Estimates, from a fitted model

Columns: ML-estimated Young's modulus [GPa]; ML-estimated highest phonon frequency [cm⁻¹]; ML-estimated bulk modulus B [GPa]
cubic TaSc (Im3̄m) = 104 194 104
monoclinic K₅GaGe₂ (P2₁/m) = 19.2 254 16.3
MgSb₂Se₄ = 36.6 261 30.8
Bi₁.₀₈Ge₀.₉₅Si₀.₀₅ = 49.5 229 46.3
K₂Sc₂Tc₂O₁₁ = 69 953 49.7
Ti₀.₆₇Nb₀.₃₃C = 495 674 261
CrCoIn = 148 256 124
Ca₂LiCoGe₂ = 86 371 53